Estimated by a model fitted to DFT

orthorhombic Pb3O4 (110)/cubic Li2S (110) interface by ML-predicted r2SCAN+rVV10 → work of separation 0.53 J/m²
Fd-3m Ge(100) on R-3m RbLuSe2(11-20) by ML-predicted r2SCAN+rVV10 → work of separation 0.82 J/m²
cubic ZrN (100)/tetragonal BaCu2O2 (112) interface by ML-predicted r2SCAN+rVV10 (remark: this method failed a lab check: work of separation) → work of separation 1.81 J/m²
orthorhombic TiGe2 (111)/tetragonal TeO2 (100) interface by ML-predicted r2SCAN+rVV10 (remark: this method failed a lab check: work of separation) → work of separation 0.46 J/m²
bcc Cr (100)/tetragonal Pd4Se (001) interface by ML-predicted r2SCAN+rVV10 → work of separation 4.01 J/m²
cubic ZnSe2 (110)/orthorhombic Zn2SnO4 (010) [spinel (110)] interface by ML-predicted r2SCAN+rVV10 → work of separation 0.75 J/m²
tetragonal CdZnTe2 (001) [zincblende (100)]/tetragonal Bi2OS2 (001) interface by ML-predicted r2SCAN+rVV10 → work of separation 0.35 J/m²
β-WP2 (010)/rhombohedral PtTe (0001) interface by ML-predicted r2SCAN+rVV10 → work of separation 0.49 J/m²
cubic Mo3Ga (110)/orthorhombic Sr3GeO (100) interface by ML-predicted r2SCAN+rVV10 (remark: this method failed a lab check: work of separation) → work of separation 2.28 J/m²
P63/mmc Ti(0001) on P4/nmm AgLaOS(001) by ML-predicted r2SCAN+rVV10 (remark: this method failed a lab check: work of separation) → work of separation 2.53 J/m²
Sb(0001) on RuO2(101) (rutile structure) by ML-predicted r2SCAN+rVV10 (remark: this method has passed no lab check, and failed one on pairs that react) → work of separation 0.77 J/m²
rhombohedral PdCoO2 (01-12)/fcc Ag (111) interface by ML-predicted r2SCAN+rVV10 → work of separation 1.61 J/m²